Surrogate-model predictions

Compound & Space group & Theory & Plasma frequency [eV] \\
\hline
tetragonal PtGaAl₆ intermetallic & #123 & ML-r²SCAN & 6.68 \\
tetragonal VW₅Mo₄ intermetallic & #123 & ML-r²SCAN & 6.52 \\